Provenance: each value below was estimated by a machine-learned model emulating the named method, and none was calculated or measured. Some random noise has been added.

The ML-predicted HSE06 result for the neutral-pair binding energy of an interstitial Li atom directly beside a vacant Zn site in zinc-blende ZnSe is 3.7 eV.
Within ML-predicted HSE06, the neutral-pair binding energy for the Na_Cu substitutional defect next to a single Nb interstitial in Cu2O (Pn-3m) comes to 0.6 eV.
The ML-predicted HSE06 data give the association energy (energy released on pairing, with all species neutral) for a vacant Si site adjacent to Au occupying one Si site in 4H-SiC as 0.69 eV.
Using ML-predicted HSE06, we find that the binding energy (separated minus paired, all defects neutral) for Sn occupying one Ga site in the first coordination shell of the H-on-N substitution in GaN (P63mc) is about 1.9 eV.
System: an extra Au atom between lattice sites directly beside an interstitial Co atom in zinc-blende AlAs; functional: ML-predicted HSE06; defect-pair binding energy (all species neutral, positive for attraction): 1.4 eV.
We report the ML-predicted HSE06 pair stabilization energy (energy saved by combining two neutral defects into a neutral complex) for the 1NN complex of the Zn interstitial with C at a site normally held by O in fluorite CeO2 as about 3.0 eV.
The neutral-state binding energy that ML-predicted HSE06 assigns to the Li interstitial paired with Y on the Sr sublattice at nearest-neighbour distance in SrTiO3 (I4/mcm) is about 1.0 eV.
For one Sc atom in an interstitial position paired with P at a site normally held by Si at nearest-neighbour distance in ZrSiO4 (I41/amd), ML-predicted HSE06 gives the binding energy (separated minus paired, all defects neutral) as 0.41 eV.
ML-predicted HSE06 | a complex of the Al adatom and the S vacancy at nearest-neighbour separation in monolayer MoS2 | pair binding energy (neutral charge states, negative if unbound) | 2.9 eV
In ML-predicted HSE06, the neutral complex binding energy associated with interstitial Cu in the first coordination shell of a single Fe interstitial in zinc-blende GaSb is 1.49 eV.
Note that the ML-predicted HSE06 binding energy (cost of moving the two defects far apart, all species neutral) for H at an interstitial site with a single Se atom replacing O as its nearest neighbour in SrTiO3 is 0.4 eV.
